These calculated values have been blurred a little, so none is exact.

The approximate r2SCAN+rVV10 result for the unrelaxed work of separation W_sep of the Y(10-10)/monolayer GaS contact (remark: the sheet didn't stay whole) is about 7.91 J/m2.
For the unrelaxed work of separation of the a-HfO2–crystalline Ir interface (remark: a learned potential made the glass), approximate r2SCAN meta-GGA yields about 1.80 J/m2.
The unrelaxed work of separation obtained with approximate r2SCAN meta-GGA for the a-Al2O3–crystalline HfNbN2 interface (remark: a learned potential made the glass) is about 1.0 J/m2.
Going by approximate r2SCAN+rVV10, the unrelaxed work of separation W_sep for the Ru(10-11)/monolayer ZrS3 contact (remark: the sheet didn't stay whole) should be 3.84 J/m2.
The approximate r2SCAN meta-GGA functional places the unrelaxed work of separation for the a-ZrO2–Tc3Mo interface (remark: a learned potential made the glass) at about 2.23 J/m2.
Note that the approximate r2SCAN+rVV10 unrelaxed work of separation W_sep for the Au(110)/monolayer PtSe2 contact is about 0.59 J/m2.
Approximate r2SCAN meta-GGA unrelaxed work of separation for the a-HfO2–crystalline Ag3W interface, with 4.5 interfacial O atoms per nm² (remark: a learned potential made the glass): 3.4 J/m2.
Question: For the Ga(010)/monolayer ZrNCl contact, what is the unrelaxed work of separation W_sep in approximate r2SCAN+rVV10? Answer: 0.3 J/m2.
Property: unrelaxed work of separation; system: the a-ZrO2–crystalline NbRu interface, with 2 interfacial O atoms per nm² (remark: a learned potential made the glass); approximate r2SCAN meta-GGA value: 3.18 J/m2.
